These calculated values have been blurred a little, so none is exact

monoclinic HfO2 [P21/c], Ba on Hf's site next to La on Hf's site | approximate HSE06 | binding energy (positive if they attract) (Fermi level at the conduction band's bottom): -0.27 eV
diamond cubic Si [No. 227], complex formed by a tellurium substitutional and an antimony substitutional | approximate HSE06 | binding energy (positive if they attract) (Sb_Si(+1) + Te_Si(+2) → Sb_Si–Te_Si(+3)): -0.78 eV